To the reader: each result here is what a machine-learned model estimates the named functional would give, not a calculation or measurement. Some random noise has been added.

The ML-estimated HSE06 data give the interstitial-to-cluster binding energy for the defect in silicon made by adding one W atom in an interstitial position to the vacancy-centred MgV cluster (remark: all defects neutral) as 2.8 eV.
The short answer is that the ML-estimated r2SCAN separation energy per unit area (after relaxation, impurity kept on the side that minimizes the energy) for a film of Rh(111) on SrHfO3(001) (orthorhombic perovskite structure) with 9.6 atoms/nm² of Al at the interface (remark: not checked against measurements) is 1.5 J/m².
The segregation energy (dopant energy at the best interface site minus that inside the semiconductor) for substitutional S on the Ge site at the junction of WSi2 and Ge(110) (remark: an idealized interface), according to ML-estimated r2SCAN, is -2.72 eV.
The ML-estimated r2SCAN bulk-to-interface segregation energy for one Zn atom in an interstitial position where GdSi (FeB type) meets Ge(110) (remark: an idealized interface) is about -2.23 eV.
If ML-estimated HSE06 is used for Ge (Fd-3m) containing an extra Fe atom between lattice sites attached to a complex of one vacancy and one Be on adjoining lattice sites, the resulting neutral-interstitial binding energy is 3.4 eV.
Here the neutral-pair binding energy (positive when the pair is more stable than its separate neutral parts) for a vacancy on the O sublattice directly beside Ti occupying one Y site in Y2O3 (Ia-3) is given by ML-estimated HSE06 as about 0.39 eV.
Property: work of separation (relaxed, with the impurity staying on whichever surface gives the lower energy); system: Au(001) on Pd2Si(11-21) (Fe2P structure) with 6.6 atoms of B per square nanometre between them (remark: not checked against measurements); ML-estimated r2SCAN value: 1.5 J/m2.
For a film of Cu(001) on N-ended tungsten carbide-type TaN(0001) with 2.9 F atoms per square nanometre at the interface (remark: this method has passed no lab check, and failed one on pairs that react), ML-estimated r2SCAN+rVV10 gives the interfacial work of separation (both surfaces relaxed, impurity retained by the one that binds it more strongly) as 2.1 J/m².
For an interstitial B atom as a nearest neighbour of Cl substituting for C in 3C-SiC, we find the ML-estimated HSE06 neutral-pair binding energy (positive when the pair is more stable than its separate neutral parts) to be 0.4 eV.
Next is a layer of Au(111) on a substrate of Mo-ended CuAl2-type Mo2B(001) with O at an areal density of 6.5 nm^-2 sandwiched between them (remark: this method has passed no lab check, and failed one on pairs that react), where ML-estimated r2SCAN+rVV10 puts the separation energy per unit area (after relaxation, impurity kept on the side that minimizes the energy) at about 1.2 J/m².
Density functional theory with ML-estimated HSE06 puts the pair binding energy (energy of the isolated neutral defects minus that of the neutral pair) for the first-neighbour pair formed by a single C interstitial and the Ru-on-Sn substitution in rutile SnO2 at 1.9 eV.
When NbCr2 (relaxed from COD 1524739) on Si(001) with one Mo atom in an interstitial position at the interface (remark: an idealized interface) is treated with ML-estimated r2SCAN, the segregation energy (dopant energy at the best interface site minus that inside the semiconductor) is about -3.5 eV.
ML-estimated r2SCAN puts the work of separation (relaxed, with the impurity staying on whichever surface gives the lower energy) for the W(110)/rhombohedral trifluoride-type AlF3(01-12) stack with B at 4.2 atoms per nm² between the layers (remark: not checked against measurements) at 0.28 J/m2.
